These calculated values have been blurred a little, so none is exact.

For the S–H complex (S_C–Hᵢ) in 4H-SiC (P6₃mc) (remark: S_C–H_i(+3) is lower with its parts further apart), the approximate HSE06 metastable transition level below conduction band (+3/+2) is 1.7 eV.
What does approximate r²SCAN give for the upper bound on the migration barrier (within the (2 0 -1) plane) of Be diffusing interstitially in β-Ga₂O₃ (C2/m, +2 charge state)? 0.9 eV.
For the Ga–Si complex (Ga_Al–Si_Al) in θ-Al₂O₃, the binding energy (positive if they attract) (between neutral defects) at the approximate HSE06 level of theory is 0.34 eV.
Result for substitutional C on the O site (C_O) in hexagonal La₂O₃ (P3̄m1), approximate PBE0 level, transition level above valence band (0/-1): about 3.6 eV.
In the case of Ti-vacancy-assisted migration of Ti-site Cr in hcp Ti (P6₃/mmc), the vacancy formation energy from approximate r²SCAN is 2.1 eV.
Method: approximate r²SCAN; property: segregation energy at the deepest site; structure: Y-doped hcp-Co at 650 K; value: -1.21 eV.
According to approximate HSE06, the binding energy (positive if they attract) (between neutral defects) for the P–O complex (P_Si–Oᵢ) in β-Si₃N₄ (P6₃/m) equals 3.47 eV.
Using approximate r2SCAN+rVV10 with HSE06 band edges, we find that the conduction offset (film less substrate) for cubic BaSe(100) covered by tetragonal Ag₂BaGeS₄(001) is -0.51 eV.
Approximate r²SCAN lowest energy found relative to the nearest pair (charge +2, 4.34 Å apart) for N on O's site next to W on In's site in bixbyite In2O3 (Ia-3): about 1.1 eV.
The hole barrier that approximate r2SCAN+rVV10 with HSE06 band edges assigns to cubic CoSi(110) on tetragonal BaSrTi₂O₆(100) [perovskite (110)] (remark: this method failed a lab check: a barrier's change between two metals on one substrate) is about 3.3 eV.
The approximate r²SCAN segregation energy (from the interior of Ge) for Sn in place of Ge at the interface of GaAs on Ge(001) (0.78×10¹⁴ per cm²) is about -0.19 eV.
With exchange and correlation described by approximate r²SCAN, the segregation energy (from the interior of Si) for the Si₀.₅Ge₀.₅/Si(110) heterostructure with an interfacial Ge or Si atom replaced by Ga (0.6×10¹⁴ atoms/cm²) (remark: the alloy is an ordered stand-in) is -0.21 eV.
The migration barrier (in all three dimensions) obtained with approximate HSE06 for W diffusing interstitially in rhombohedral LiTaO₃ (R3c, +6 charge state) (remark: In r2SCAN a form with the displaced host atom further from the guest, or the host further rearranged, lies up to 0.2 eV below the lowest compact form; In r2SCAN the search met a form with two or more host atoms on other elements' sites, 3.4 eV under the path's top; The lowest form's or the saddle's largest moves, in the smaller cell and then in HSE06, add up to over 0.8 Å, so HSE06's value is less sure) is 4.20 eV.
If approximate r²SCAN is used for Au-vacancy-assisted migration of Au-site Zr in fcc Au (Fm3̄m), the resulting vacancy formation energy is 0.5 eV.
